None of the values below was calculated or measured; each is a machine-learned estimate of what the named method would yield. Some random noise has been added.

ML-predicted r²SCAN work of separation (relaxed separated slabs minus the joined interface, per unit area, with the impurity on its preferred side) for an overlayer of Cr(110) on Fe2P-structured Pd2Si(11-21) with an amount of H equivalent to 0.56 ML at the buried interface (remark: not checked against measurements): 2.42 J/m^2.
Turning to W(110) in contact with orthorhombic perovskite-structured YAlO3(010) across an interface containing O impurities at 2.7e14 cm⁻² (remark: not checked against measurements), the ML-predicted r²SCAN work of separation (relaxed, with the impurity staying on whichever surface gives the lower energy) amounts to 2.3 J/m^2.
Modelling Cr(110) on rock salt-structured NbN(001) with a sheet density of 1.7e14 C atoms per cm² trapped beneath the film (remark: not checked against measurements) with ML-predicted r²SCAN, one finds that the work of separation (relaxed, with the impurity staying on whichever surface gives the lower energy) is about 2.47 J/m^2.
Property: relaxed interfacial work of separation; system: a film of Al(111) on rutile-structured MgF2(110) with a sheet density of 2.5e14 Cl atoms per cm² at the interface (remark: not checked against measurements); ML-predicted r²SCAN value: 0.1 J/m^2.
If you need the relaxed work of adhesion for rhenium trioxide-structured ReO3(110) coated with Pt(111), with O at an areal density of 1.9 nm^-2 at the boundary (remark: not checked against measurements), ML-predicted r²SCAN gives about 0.3 J/m^2.
Q: What is the ML-predicted r²SCAN relaxed separation energy per unit area for Al(111) on Nb-terminated aluminium diboride-structured NbB2(0001) with F at a dose of 1.0e15 cm^-2 between them (remark: not checked against measurements)? A: about 0.53 J/m^2.
Here the relaxed film-substrate work of separation for NiAl(110) in contact with MnP-structured NiSi(111) across an interface containing N at 0.50 monolayer coverage (remark: this method has passed no lab check, and failed one on pairs that react) is given by ML-predicted r²SCAN+rVV10 as 2.4 J/m^2.
Density functional theory with ML-predicted r²SCAN puts the relaxed work of separation (impurity left on the energetically preferred surface) for the In(101)/rock salt-structured ZrC(001) interface after the addition of 1 ML of Cl (remark: not checked against measurements) at about 0.4 J/m^2.
In ML-predicted r²SCAN, the separation energy per unit area (after relaxation, impurity kept on the side that minimizes the energy) associated with an interface holding a sheet density of 4.0e14 Cl atoms per cm² between W(110) and X2 oxyorthosilicate-structured Y2SiO5(-111) (remark: not checked against measurements) is 0.18 J/m^2.
